Values estimated by a neural network for real and hypothetical materials (not first-principles results)

Crystal & Symmetry & Case & Theory & Remark & Result \\
\hline
melt-quenched amorphous La$_{35}$B$_{65}$ (at.%, mass density 1.956 g cm⁻³) & - & - & ML-r²SCAN+rVV10 & a learned potential made the glass & E 72 GPa \\
Cs18Ti3Te3O4 & P21/m & (10-1) surface & ML-r²SCAN+rVV10 & - & workfunction 1.93 eV \\
Mg3SiO4 & Cmmm & - & ML-r²SCAN+U & without LO-TO splitting & ω$_{max}$(Γ) 674 cm-1 \\
Sr5Sb3 & P63/mcm & (10-11) surface & ML-r²SCAN+rVV10 & - & workfunction 2.80 eV \\
NiLa$_{4}$Si$_{3}$ & Pmm2 & - & ML-DFT (r2SCAN) & - & bulk modulus B 62 GPa \\
RuAl$_{2}$Mg$_{2}$LuO$_{9}$ & Cm & - & ML-DFT (r2SCAN) & - & bulk modulus B 187 GPa \\
Fe$_{2}$TiTa$_{6}$Sc$_{3}$Zr$_{6}$ & R-3m & (11-20) surface plane & ML-DFT (r2SCAN) & - & workfunction 3.56 eV \\
LuNaTe$_{2}$ & R-3m & (0001) surface plane & ML-r²SCAN+rVV10 & - & VBM depth below vacuum 3.00 eV \\
Sm3CuZrS7 & P-1 & - & ML-DFT (r2SCAN) & without LO-TO splitting & ω$_{max}$(Γ) 365 cm-1 \\
ZrO$_{2}$ with a NiNb metal gate & - & - & ML-DFT (r2SCAN) & a learned potential made the glass & rigid work of separation 2.99 J/m2 \\
BaSe & Fm-3m & F substituting for Se ($\mathrm{F_{Se}}$) & ML-r²SCAN with HSE06 band edges & further charges may be stable & charge-state transition level (1+/0) referenced to the VBM 2.76 eV \\
VZn$_{3}$/InP(001) & - & - & ML-r²SCAN with HSE06 band edges & this method failed a lab check & electron Schottky barrier 0.38 eV \\
GaRu$_{6}$V$_{5}$ & Cmmm & (0 1 0) surface plane & ML-DFT (r2SCAN) & - & workfunction 4.61 eV \\
amorphous Mo58Al36N6 & - & - & ML-DFT (r2SCAN) & a learned potential made the glass & mass density 7.30 g cm⁻³ \\
AuCu on SiGe(001) & - & - & ML-DFT (r2SCAN) & - & interfacial energy γ 0.64 J/m2 \\
ordered GaSb$_{0.75}$P$_{0.25}$ & P-43m & (2 1 0) surface plane, from the bulk band edges & ML-r²SCAN+rVV10 & - & VBM depth below vacuum 4.59 eV \\